None of the values below was calculated or measured; each is a machine-learned estimate of what the named method would yield. Some random noise has been added.

The ML-predicted HSE06 data give the defect binding energy (pair and separate parts all uncharged, positive means bound) for the B_Ge substitutional defect directly beside a single Cr atom replacing Ge in SiGe as 0.4 eV.
Modelling the nearest-neighbour pair of B substituting for Zn and one Zn atom in an interstitial position in ZnO (P63mc) with ML-predicted HSE06, one finds that the defect binding energy (pair and separate parts all uncharged, positive means bound) is 0.7 eV.
Using ML-predicted r2SCAN, we find that the relaxed work of adhesion for the interface between Pt(111) and tetragonal zirconia-type ZrO2(001) containing an amount of O equivalent to 0.83 ML (remark: not checked against measurements) is 0.11 J/m².
The pair binding strength (energy by which the neutral pair lies below its separate neutral constituents) that ML-predicted HSE06 assigns to a pair of adjacent defects in HfSiO4 comprising a single Nb interstitial and Mg occupying one Hf site is 7.8 eV.
With the ML-predicted r2SCAN+rVV10 functional, the relaxed film-substrate work of separation for a layer of CuPd(110) on a substrate of β-YF3-type YF3(001) with 1.3e15 atoms/cm² of O sandwiched between them (remark: this method failed a lab check: a work of adhesion's change between two substrates) works out to 0.82 J/m².
Applied to interstitial Pt at the buried interface of NiSi2-covered Si(110) (remark: an idealized interface), ML-predicted r2SCAN gives the interfacial segregation energy as -1.15 eV.
If you need the dopant segregation energy (best interface site relative to the semiconductor interior, negative if the interface is preferred) for Ni3Si (Cu3Au type) on Ge(111) with an interstitial Ta atom at the interface (remark: an idealized interface), ML-predicted r2SCAN gives about -3.49 eV.
Density functional theory with ML-predicted r2SCAN puts the solute segregation energy (energy with the dopant at its preferred interface site less that with it in the semiconductor) for the Ge-on-Si substitution at the interface of Si(110) with an overlayer of NiSi2 (fluorite type) (remark: an idealized interface) at -0.13 eV.
Here the interfacial segregation energy (energy at the preferred interface site, taking the semiconductor interior as zero) for an extra Mn atom between lattice sites at the interface of HfGe2 on Si(110) (remark: an idealized interface) is given by ML-predicted r2SCAN as about -1.9 eV.
As for the nearest-neighbour configuration of the Cu_i defect and Bi substituting for O in bixbyite Sc2O3 (remark: all defects neutral), the pairwise binding energy with ML-predicted HSE06 comes out at 3.6 eV.
Within the ML-predicted r2SCAN approximation, the energy of segregation (dopant at the optimal interface site minus dopant in the semiconductor) for an interface between ScPd3 and Si(111) containing one As atom in place of a host Si atom (remark: an idealized interface) takes the value -0.6 eV.
According to ML-predicted r2SCAN, the relaxed work of separation for the TiN(001)/TiO2-ended cubic perovskite-type SrTiO3(001) interface after the addition of 2.6e14 atoms/cm² of Al (remark: not checked against measurements) equals about 0.95 J/m2.
